ML-r²SCAN predicts that Rh$_2$PdNi$_4$Zn$_2$Mg$_5$ (space group No. 10) has a Fermi-level density of states of 0.445 per eV per atom. ML-r²SCAN predicts that Nd3Hf2Sn7 (space group Cmmm) has a Fermi-level density of states of 0.404 per eV per atom.